Approximate values from a learned model for real and hypothetical materials.

KGeP in P63mc, no. 186 was studied in ML-r²SCAN+rVV10 shifted to the HSE06 gap, where its 589 nm refractive index equals 3.3.
Within ML-r²SCAN+U shifted to the HSE06 gap, Ca2Al3HP6O22 in P-1 is found to have a 589 nm refractive index of 1.6.
Within ML-r²SCAN+rVV10 shifted to the HSE06 gap, C13H13ClN2O3 in P21, no. 4 is found to have a 589 nm refractive index of 1.8.
Al6SnS10 in Pnma, no. 62 was studied in ML-r²SCAN shifted to the HSE06 gap, where its 589 nm refractive index equals 2.3.
Within ML-r²SCAN+rVV10 shifted to the HSE06 gap, Na8As4Se9S3 in P-1 is found to have a 589 nm refractive index of 2.6.
Within ML-r²SCAN shifted to the HSE06 gap, ZrOF2 in P4/mmm, no. 123 is found to have a 589 nm refractive index of 1.8.
Ca18H18I2O10 in Pbcm was studied in ML-r²SCAN+rVV10 shifted to the HSE06 gap, where its 589 nm refractive index equals 2.0.
Within ML-r²SCAN shifted to the HSE06 gap, Ca6Ge8SbO24 in C2, no. 5 is found to have a 589 nm refractive index of 1.9.
Within ML-r²SCAN+rVV10 shifted to the HSE06 gap, Ba2ScP3 in C2/m, no. 12 is found to have a 589 nm refractive index of 3.5.
Within ML-r²SCAN+U shifted to the HSE06 gap, Bi14NiSiO16 in Pmmm, no. 47 is found to have a 589 nm refractive index of 2.9.
Cs2Zr7SiI18 in R-3 was studied in ML-r²SCAN+rVV10 shifted to the HSE06 gap, where its 589 nm refractive index equals 2.8.
C6H8BiF3O2 in P21, no. 4 was studied in ML-r²SCAN+rVV10 shifted to the HSE06 gap, where its 589 nm refractive index equals 1.7.
KSi3As3 in Pmn21, no. 31 was studied in ML-r²SCAN+rVV10 shifted to the HSE06 gap, where its 589 nm refractive index equals 3.4.
Rb2OsBr2F4 in Fmmm, no. 69 was studied in ML-r²SCAN+rVV10 shifted to the HSE06 gap, where its 589 nm refractive index equals 1.8.
RbLaCu2TeO2 in P21 was studied in ML-r²SCAN shifted to the HSE06 gap, where its 589 nm refractive index equals 2.6.
Li2CoAlO4 in I-4, no. 82 was studied in ML-r²SCAN+U shifted to the HSE06 gap, where its 589 nm refractive index equals 1.9.
KCu(SO4)2 in Pnnm was studied in ML-r²SCAN shifted to the HSE06 gap, where its 589 nm refractive index equals 2.7.
Within ML-r²SCAN+rVV10 shifted to the HSE06 gap, Ba4TiAs4 in P42/nmc, no. 137 is found to have a 589 nm refractive index of 3.6.
K3AcCeTlSe5 in C2/m was studied in ML-r²SCAN+rVV10 shifted to the HSE06 gap, where its 589 nm refractive index equals 2.2.
Co2HgS4 in P-3m1 was studied in ML-r²SCAN shifted to the HSE06 gap, where its 589 nm refractive index equals 4.4.
Na2Ni(AsO4)F in P21/c, no. 14 was studied in ML-r²SCAN+U shifted to the HSE06 gap, where its 589 nm refractive index equals 1.7.
Bi2As2Se3S3 in P21, no. 4 was studied in ML-r²SCAN+rVV10 shifted to the HSE06 gap, where its 589 nm refractive index equals 4.1.
Within ML-r²SCAN shifted to the HSE06 gap, Li5Ho6CuO12 in P21, no. 4 is found to have a 589 nm refractive index of 1.9.
Ba5P2OS in Cmc21, no. 36 was studied in ML-r²SCAN+rVV10 shifted to the HSE06 gap, where its 589 nm refractive index equals 3.0.